Estimated by a model fitted to DFT

Crystal, Symmetry, Case, Theory, Result
monoclinic ZrO2, -, Zn on the Zr site paired with a Zr vacancy with charge -6, ML-r2SCAN, migration energy 2.11 eV
ZnTe, F-43m, "vanadium migration by the interstitial mechanism, zinc-blende, charge +2", estimated r²SCAN, migration barrier 1.27 eV
ZrSiO4, -, "+1 state of diffusing Br interstitials, zircon-type", ML-estimated r2SCAN, hopping barrier for long-range diffusion 0.27 eV
AlAs, F-43m, "Ge(i) carrying total charge +2, zinc-blende", ML-estimated HSE06, rate-limiting migration barrier 1.4 eV
SiC, F-43m, "substitutional Sn on the C sublattice diffusing with a C vacancy with charge -2, 3C", surrogate r2SCAN, diffusion barrier 5.33 eV
Y3Al5O12, Ia-3d, "Re interstitial with charge 0, garnet", estimated r2SCAN, diffusion barrier 1.05 eV
monoclinic HfO2, -, -3 state of Fe_Hf with a neighbouring V_Hf, surrogate HSE06, rate-limiting migration barrier 3.11 eV
BAs, F-43m, "C migration by the interstitial mechanism, zinc-blende, charge +2", ML-HSE06, migration barrier 1.28 eV
GaP, F-43m, "interstitially diffusing Be in the +2 charge state, zinc-blende", surrogate HSE06, energy barrier for diffusion (excluding formation) 0.75 eV
ZnS, -, "mobile interstitial Ge [+2], zinc-blende", ML-r2SCAN, migration barrier 0.84 eV
Ge, Fd-3m, "Hf migration by the interstitial mechanism, diamond-cubic, charge +2", estimated r2SCAN, migration barrier 1.53 eV
ZnO, P63mc, "interstitial Ti atoms, q = +4, wurtzite", ML-estimated HSE06, migration barrier 1.61 eV
bixbyite Y2O3, -, Te on O moving with a neighbouring V_O carrying total charge -2, estimated r2SCAN, migration enthalpy 3.23 eV
rhombohedral AlLaO3, R-3c, "diffusion of interstitial vanadium, charge state +5", ML-estimated r²SCAN, migration barrier 2.67 eV
diamond, -, Hf_C-V_C pair in the -2 charge state, ML-predicted r2SCAN, migration barrier 8.59 eV
TiO2, -, "substitutional Ta on the Ti sublattice diffusing with a Ti vacancy in charge state -3, anatase", ML-predicted r2SCAN, migration barrier 2.77 eV
GeO2, -, "Be atom at an interstitial site in the +2 charge state, rutile", ML-estimated r2SCAN, migration energy 0.71 eV
ZnSe, F-43m, "interstitial Ta diffusion, zinc-blende, charge +1", estimated HSE06, activation energy for migration 1.25 eV
WSe2, P63/mmc, "Ru migration by the interstitial mechanism, bulk 2H, charge +2", ML-estimated HSE06, migration barrier 1.37 eV
Ga2O3, C2/m, "Sr_Ga–V_Ga pair with charge -4, β-phase", ML-estimated HSE06, migration barrier 2.34 eV
Si3N4, -, "interstitially diffusing Ge in the +4 charge state, β-phase", ML-r2SCAN, migration barrier 0.39 eV
Sc2O3, Ia-3, "Nb(Sc) diffusing via V(Sc), q = -1, bixbyite", surrogate r2SCAN, migration barrier 3.01 eV
Cu, Fm-3m, "S_Cu bound to a nearest-neighbour Cu vacancy, fcc", ML-r2SCAN, migration barrier 0.77 eV
NiSi2, -, "Be_Si–V_Si complex, fluorite-type", ML-r2SCAN, migration barrier 1.56 eV
In2O3, Ia-3, "As_int with charge +1, bixbyite", ML-HSE06, migration barrier 1.09 eV
TiN, Fm-3m, "vacancy-mediated molybdenum diffusion, rock-salt, on N's site, paired with a vacancy of N", ML-estimated r2SCAN, activation energy for migration 3.79 eV
CdTe, F-43m, "cobalt migration by the interstitial mechanism, zinc-blende, charge 0", ML-HSE06, migration barrier 0.39 eV
CoSi2, Fm-3m, "Na migration by the vacancy mechanism, fluorite-type, on Si's site, paired with a vacancy of Si", estimated r2SCAN, hopping barrier for long-range diffusion 2.12 eV
SnO2, -, "interstitial Zr atoms [+3], rutile", ML-estimated r2SCAN, activation energy for migration 1.2 eV
YOF, R-3m, "interstitial sulfur diffusion, rhombohedral, charge 0", estimated HSE06, migration barrier 1.08 eV
SnO, -, "Sb in interstitial configuration [+5], tetragonal", ML-HSE06, energy barrier for diffusion (excluding formation) 1.58 eV
NiSi, Pnma, "In_Si with a neighbouring V_Si, orthorhombic", ML-predicted r2SCAN, migration energy 1.84 eV